## BaNb2O6 (space group C2/m)
ML-HSE06 results
predicted band gap: 5.12 eV